Machine-learning estimates, not calculations

At the surrogate DFT-HSE06 level, Mn in an interstitial position complexed with a Nb-on-Hf substitution (Mnᵢ–Nb_Hf) in ferroelectric orthorhombic HfO₂ (remark: shallow levels aren't counted) shows a transition level ε(+3/+2) measured from the VBM of 2.49 eV.
At the estimated DFT-HSE06 level, a Si-on-In substitution complexed with a Ca-on-In substitution (Si_In–Ca_In) in cubic In₂O₃ (remark: shallow levels aren't counted) shows a transition level ε(+1/0) measured from the VBM of 0.7 eV.